Approximate values from a learned model for known or invented materials (not calculations).

Ta3Al (Fm-3m, #225) was studied in ML-r²SCAN, where its mean linear thermal expansion at 300 K equals 7 ppm/K. ScAl7As8 (F-43m, #216) was studied in ML-r²SCAN, where its mean linear thermal expansion at 300 K equals 4 ppm/K. Within ML-r²SCAN, Sc5Pd4Ga6 (Immm, #71) is found to have a mean linear thermal expansion at 300 K of 13 ppm/K. Within ML-r2SCAN, quasi-harmonic to first order, Y2Cu5Be2Ba3 (C2/m, #12) is found to have a mean linear thermal expansion at 300 K by r2SCAN of 16 10⁻⁶/K. Within ML-r²SCAN, Y2GaPb5 (C2221, #20) is found to have a mean linear thermal expansion at 300 K of 19 ppm/K. Ba3Gd4O9 (R3, #146) was studied in ML-r²SCAN, where its mean linear thermal expansion at 300 K equals 9 ppm/K. ordered In0.25Al0.75Sb (P-43m, #215) was studied in ML-r2SCAN+rVV10, where its mean linear thermal expansion at 300 K equals 5 ppm/K. GePd (P4/mmm) was studied in ML-r²SCAN, where its mean linear thermal expansion at 300 K equals 17 ppm/K. Within ML-r²SCAN, WCo3 (P63/mmc, #194) is found to have a mean linear thermal expansion at 300 K of 9 ppm/K. Nb3Hg4AsO14 (Pbam, #55) was studied in ML-r2SCAN+U, where its mean linear thermal expansion at 300 K equals 8 ppm/K. Within ML-r2SCAN, quasi-harmonic to first order, ScHf2O2 (C2/m, #12) is found to have a mean linear thermal expansion at 300 K by r2SCAN of 7 10⁻⁶/K. Within ML-r2SCAN, quasi-harmonic to first order, RuGe (Pnma) is found to have a mean linear thermal expansion at 300 K by r2SCAN of 8 10⁻⁶/K.